ML estimates (not first-principles results)

When In(101) on a MgGa2O4(001) substrate is calculated with ML-r2SCAN+rVV10 (remark: this method failed a lab check), the work of separation is 0.5 J m-2.
We ran ML-r2SCAN+rVV10 on Ir(001) on IrO2(101) (rutile structure) (remark: this method failed a lab check) and found that its work of separation is 3.5 J m-2.
We ran ML-r2SCAN+rVV10 on CuZn(110) on a B-terminated ZrB2(0001) substrate (remark: this method failed a lab check) and found that its work of separation is 3.8 J m-2.
We ran ML-r2SCAN+rVV10 on Ti(0001) on a WO3(−101) substrate (remark: this method failed a lab check) and found that its work of separation is 3.9 J m-2.
We ran ML-r2SCAN+rVV10 on Al3Sc(111) on a tetragonal zirconia-structured ZrO2(001) substrate (remark: this method failed a lab check) and found that its work of separation is 1.4 J m-2.
We ran ML-r2SCAN+rVV10 on Pt(111) on a diamond-structured C(111) substrate (remark: this method failed a lab check) and found that its work of separation is 2.1 J m-2.
When Sn(100) on a Sr-terminated SrSnO3(010) substrate is calculated with ML-r2SCAN+rVV10 (remark: this method failed a lab check), the work of separation is 0.6 J m-2.
When Cd(0001) on a LaInO3(010) substrate is calculated with ML-r2SCAN+rVV10 (remark: this method failed a lab check), the work of separation is 1.8 J m-2.
When Rh(111) on a corundum-structured Al2O3(11−20) substrate is calculated with ML-r2SCAN+rVV10 (remark: this method failed a lab check), the work of separation is 1.5 J m-2.
When Cd(0001) on a RuO2(100) substrate is calculated with ML-r2SCAN+rVV10 (remark: this method failed a lab check), the work of separation is 1.2 J m-2.
We ran ML-r2SCAN+rVV10 on Ir(001) on Mo2N(100) (anti-anatase structure) (remark: this method failed a lab check) and found that its work of separation is 4.8 J m-2.
We ran ML-r2SCAN+rVV10 on CuPd(110) on a corundum-structured Al2O3(01−12) substrate (remark: this method failed a lab check) and found that its work of separation is 1.4 J m-2.
When Ag(001) on a NbSi2(0001) substrate is calculated with ML-r2SCAN+rVV10 (remark: this method failed a lab check), the work of separation is 2.3 J m-2.
We ran ML-r2SCAN+rVV10 on Zn(0001) on a CoO-terminated PtCoO2(01−11) substrate (remark: this method failed a lab check) and found that its work of separation is 1.9 J m-2.
We ran ML-r2SCAN+rVV10 on AgMg(110) on a K-terminated KMgF3(001) substrate (remark: this method failed a lab check) and found that its work of separation is 0.3 J m-2.
When Rh(001) on Pt2Si(101) (ThH2 structure) is calculated with ML-r2SCAN+rVV10 (remark: this method failed a lab check), the work of separation is 3.6 J m-2.
When Pt(111) on a NbN(001) substrate is calculated with ML-r2SCAN+rVV10 (remark: this method failed a lab check), the work of separation is 3.4 J m-2.
When Rh(001) on SrMoO3(110) (cubic perovskite structure) is calculated with ML-r2SCAN+rVV10 (remark: this method failed a lab check), the work of separation is 2.5 J m-2.
We ran ML-r2SCAN+rVV10 on W(110) on a zinc blende-structured SiC(110) substrate (remark: this method failed a lab check) and found that its work of separation is 4.2 J m-2.
When Cu(111) on a HfSi2(101) substrate is calculated with ML-r2SCAN+rVV10 (remark: this method failed a lab check), the work of separation is 3.0 J m-2.
When Fe(110) on a BaO(001) substrate is calculated with ML-r2SCAN+rVV10 (remark: this method failed a lab check), the work of separation is 1.1 J m-2.
When Al3Sc(111) on Mo2N(001) (anti-anatase structure) is calculated with ML-r2SCAN+rVV10 (remark: this method failed a lab check), the work of separation is 2.9 J m-2.
When V(110) on a B-terminated ScB2(11−21) substrate is calculated with ML-r2SCAN+rVV10 (remark: this method failed a lab check), the work of separation is 5.6 J m-2.
We ran ML-r2SCAN+rVV10 on Cu(111) on MgSiN2(100) (β-NaFeO2 structure) (remark: this method failed a lab check) and found that its work of separation is 1.9 J m-2.